Formula & Space group & System & Theory & Remark & Result \\
\hline
amorphous 36.4Y$_{2}$O$_{3}$-60.1HfO$_{2}$-3.5Al$_{2}$O$_{3}$ (mol%) & - & - & ML-r2SCAN+rVV10 & a learned potential made the glass & E$_{form}$ -3.77 eV atom⁻¹ \\
Na$_{2}$AgAs (sodium silver arsenide) & P6$_{3}$/mmc & (0001) facet & ML-r2SCAN & - & specific surface energy 0.35 J m⁻² \\
AlAs$_{6}$HInRh$_{4}$ & C2 & - & ML-r2SCAN+rVV10 & - & estimated band gap 0.00 eV \\
Ce$_{3}$AlVS$_{7}$ (cerium aluminum vanadium sulfide) & P6$_{3}$ & T = 300 K & ML-r2SCAN & - & isotopically pure κ$_{ph}$ 2.08 W m⁻¹ K⁻¹ \\
fluorite-structured ThO$_{2}$(110)–Tl(0001) interface & - & - & ML-r2SCAN+rVV10 & this method failed a lab check & work of interfacial separation per unit area 0.66 J m⁻² \\
C8H6ICl3O & P-1 & - & ML-r2SCAN+rVV10 & - & effective mass of electrons 4.9 m_e \\
(001)-oriented B$_{2}$CF$_{6}$O$_{2}$ surface & P-1 & - & ML-r2SCAN+rVV10 & - & specific surface energy 0.12 J m⁻² \\
HfSnTe3 & P21/c, no. 14 & - & ML-r2SCAN+rVV10 & - & modulus of rigidity (G) 14.1 GPa \\